Formula; Theory; Remark; Interface separation energy [J m⁻²]
tetragonal germanium dioxide (110) with an orthorhombic scandium(III) selenide (001) overlayer; ML-r²SCAN+rVV10; this method failed a lab check; 0.8
Pn-3m Ag2O(110) on Pcca BiGaO3(100); ML-r²SCAN+rVV10; this method failed a lab check; 1.1
Fm-3m Rb2PtCl6(110) on Fm-3m MgO(100), fit 2; ML-r²SCAN+rVV10; this method failed a lab check; 0.2
tetragonal silver indium sulfide (101) with an antifluorite dirhodium phosphide (110) overlayer; ML-r²SCAN+rVV10; this method failed a lab check; 1.5